Estimated by a model fitted to DFT

orthorhombic BaAg2 (011) on body-centered cubic Na (110) was studied in ML-predicted r2SCAN+rVV10, where its work of separation equals 0.59 J/m².

Cu (111) in contact with rhombohedral trifluoride-structured AlF3 (11−20) was studied in ML-predicted r2SCAN+rVV10 (remark: this method failed a lab check: a work of adhesion's change between two substrates), where its work of separation equals 0.32 J/m².